ML estimates for possibly hypothetical materials (not first-principles results)

β-AlGaO3/β-(Al0.75Ga0.25)2O3 heterostructure, strained to β-Al0.25In0.25Ga1.5O3 (010) by an ML model of a dielectric-dependent hybrid + SOC (remark: this method failed a lab check) → valence band offset E_v(β-AlGaO3) − E_v(β-Al1.5Ga0.5O3) 0.14 eV
YScO3/K0.5Na0.5NbO3 on KTa0.5Nb0.5O3(001) by an ML model of a dielectric-dependent hybrid + SOC (remark: this method failed a lab check) → valence band offset E_v(YScO3) − E_v(K0.5Na0.5NbO3) -0.17 eV
β-Al0.5In0.25Ga1.25O3/β-AlIn0.5Ga0.5O3 heterostructure, strained to β-Al1.5In0.5O3 (001) by an ML model of a dielectric-dependent hybrid + SOC (remark: this method failed a lab check) → valence band offset E_v(β-Al0.5In0.25Ga1.25O3) − E_v(β-AlIn0.5Ga0.5O3) 0.04 eV
Ba0.5Sr0.5HfO3/SrSnO3 heterostructure, strained to Ca0.5Pb0.5SnO3 (001) by an ML model of a dielectric-dependent hybrid + SOC (remark: this method failed a lab check) → valence band offset E_v(Ba0.5Sr0.5HfO3) − E_v(SrSnO3) 0.20 eV
BaHf0.5Ti0.5O3/NaTaO3 heterostructure, strained to Ba0.5Pb0.5Hf0.5Ti0.5O3 (001) by an ML model of a dielectric-dependent hybrid + SOC (remark: this method failed a lab check) → valence band offset E_v(BaHf0.5Ti0.5O3) − E_v(NaTaO3) -0.06 eV
β-Al1.25In0.25Ga0.5O3/β-AlIn0.5Ga0.5O3 heterostructure, strained to β-Al0.25In0.5Ga1.25O3 (001) by an ML model of a dielectric-dependent hybrid + SOC (remark: this method failed a lab check) → valence band offset E_v(β-Al1.25In0.25Ga0.5O3) − E_v(β-AlIn0.5Ga0.5O3) -0.14 eV
KTa0.5Sb0.5O3/BaSnO3 heterostructure, strained to Ca0.5Pb0.5HfO3 (001) by an ML model of a dielectric-dependent hybrid + SOC (remark: this method failed a lab check) → valence band offset E_v(KTa0.5Sb0.5O3) − E_v(BaSnO3) 0.15 eV
KNbO3/PbSnO3 on SrTiO3(001) by an ML model of a dielectric-dependent hybrid + SOC (remark: this method failed a lab check) → valence band offset E_v(KNbO3) − E_v(PbSnO3) -0.56 eV